formula	theory	remark	barrier height Φ<sub>Bn</sub> [eV]
Fd-3m LiZn(111)/P4<sub>2</sub>/ncm AuI(001) interface	ML-r2SCAN+rVV10 with HSE06 band edges	this method failed a lab check	0.86
Pnma Cr<sub>3</sub>C<sub>2</sub>(001)/F-43m BeTe(110) interface	ML-r2SCAN+rVV10 with HSE06 band edges	this method failed a lab check	1.05
Cmcm LaRh(001)/Fd-3m Ag<sub>2</sub>MoO<sub>4</sub>(110) interface	ML-r2SCAN+rVV10 with HSE06 band edges	this method failed a lab check	1.24
Im-3m Nb(110)/P-42<sub>1</sub>m BaTe<sub>3</sub>(100) interface	ML-r2SCAN+rVV10 with HSE06 band edges	this method failed a lab check	1.00
Fm-3m Au(111)/P-3m1 Ge<sub>2</sub>As<sub>2</sub>Te<sub>5</sub>(0001) interface	ML-r2SCAN+rVV10 with HSE06 band edges	this method failed a lab check	0.09
P6/mmm SrPd<sub>5</sub>(10-10)/F-43m GaN(110) interface	ML-r2SCAN+rVV10 with HSE06 band edges	this method failed a lab check	1.35
R3m NiS(10-11)/Fm-3m MgO(100) interface	ML-r2SCAN+rVV10 with HSE06 band edges	this method failed a lab check	4.70
P63/mmc Pt2B(0001) on Fm-3m NiO(100)	ML-r2SCAN+rVV10 with HSE06 band edges	this method failed a lab check	2.82
Pm-3m TiRu(110)/Cmcm BaPdS<sub>2</sub>(110) interface	ML-r2SCAN+rVV10 with HSE06 band edges	this method failed a lab check	-0.06
R-3m PdCoO2(01-12) on P63mc AlN(10-10)	ML-r2SCAN+rVV10 with HSE06 band edges	this method failed a lab check	3.52
I4/mmm In(101)/Pm-3m KMgF<sub>3</sub>(100) interface	ML-r2SCAN+rVV10 with HSE06 band edges	this method failed a lab check	3.98
Cmcm HfGe2(001) on Fm-3m LiH(100)	ML-r2SCAN+rVV10 with HSE06 band edges	this method failed a lab check	1.74
P6<sub>3</sub>/mmc V<sub>2</sub>AlC(0001)/F-43m GaAs(110) interface	ML-r2SCAN+rVV10 with HSE06 band edges	this method failed a lab check	0.41
P-62m TaN(10-11)/P-1 HfZrO<sub>4</sub>(101) [baddeleyite (-101)] interface	ML-r2SCAN+rVV10 with HSE06 band edges	this method failed a lab check	1.23
orthorhombic BaAg2 (011) on orthorhombic LaCrO3 (100)	ML-r2SCAN+rVV10 with HSE06 band edges	this method failed a lab check	1.55
I4/m Ta<sub>4</sub>N<sub>5</sub>(100)/Fmmm Rb<sub>2</sub>P<sub>3</sub>(111) interface	ML-r2SCAN+rVV10 with HSE06 band edges	this method failed a lab check	0.59
Pm-3m ScPt<sub>3</sub>(111)/F-43m CdS(111)A interface	ML-r2SCAN+rVV10 with HSE06 band edges	this method failed a lab check	0.43
Fm-3m Pt(111)/Fm-3m SnTe(100) interface	ML-r2SCAN+rVV10 with HSE06 band edges	this method failed a lab check	0.39
Pnma ZrGe(110)/Pmc2<sub>1</sub> ScAlN<sub>2</sub>(010) [wurtzite (10-10)] interface	ML-r2SCAN+rVV10 with HSE06 band edges	this method failed a lab check	1.87
Fd-3m LiZn(111)/R-3m B<sub>6</sub>As(10-11) interface	ML-r2SCAN+rVV10 with HSE06 band edges	this method failed a lab check	1.54
P6<sub>3</sub>/mmc TaS<sub>2</sub>(0001)/Fd-3m C(110) interface, fit 2	ML-r2SCAN+rVV10 with HSE06 band edges	this method failed a lab check	3.59
P4/mmm FePt(001)/Fddd Sc<sub>2</sub>Te<sub>3</sub>(001) interface	ML-r2SCAN+rVV10 with HSE06 band edges	this method failed a lab check	0.14
R-3m Bi(01-15) on I-4 ZnIn2Te4(100)	ML-r2SCAN+rVV10 with HSE06 band edges	this method failed a lab check	0.66
Fm-3m TiC(100)/Pnma YAlO<sub>3</sub>(110) interface, fit 2	ML-r2SCAN+rVV10 with HSE06 band edges	this method failed a lab check	3.46